Rough figures, taken from calculations and perturbed at random.

Using approximate hybrid DFT (HSE06), we find that the metastable charge-state transition level (3−/4−) under the CBM for oxygen-site carbon neighboring oxygen-site carbon (C_O–C_O) in quartz (SiO2) (P3_221, #154) (remark: C_O–C_O(-4) may not be converged) is about 0.70 eV.
Q: What is the approximate hybrid DFT (HSE06) binding energy (> 0 is attractive) for C_Al^3- + Ga_Al^- -> (C_Al–Ga_Al)^4- for C on Al's site next to Ga on Al's site in α-Al2O3 (R-3c) (remark: C_Al–Ga_Al(-4) has rearranged away from the named sites; the host may rearrange around C_Al–Ga_Al(-4); C_Al–Ga_Al(-4) may not be converged; the host may rearrange around C_Al(-3))? A: 2.21 eV.
The E_m in the (1 -1 0) plane (upper bound) for Cl migration by the interstitial mechanism in TiO2 (P42/mnm, rutile, charge +1), according to approximate DFT (r2SCAN), is 0.90 eV.
What does approximate r2SCAN+rVV10 with HSE06 band edges give for the conduction-band offset (NdNbO4 minus La2SiO5) of C2/c NdNbO4(22-1) on P21/c La2SiO5(100) (remark: 4f levels left out)? about -0.84 eV.
According to approximate r2SCAN+rVV10 with HSE06 band edges, the conduction-band offset (phosphorene minus WS2) for a phosphorene/WS2 heterobilayer equals 0.10 eV.
Property: conduction-band offset (In0.5Al0.5P minus In0.5Ga0.5P); system: the In0.5Al0.5P/In0.5Ga0.5P(001) interface; approximate DFT (r2SCAN) value: 0.31 eV.
Approximate hybrid DFT (HSE06) | Fe in place of Al or Ga at the interface of Al0.25Ga0.75As on GaAs(001) (1.56×10¹⁴ per cm²) | change in the band discontinuities ΔE_v and ΔE_c (Al0.25Ga0.75As minus GaAs) | about 0.0 eV
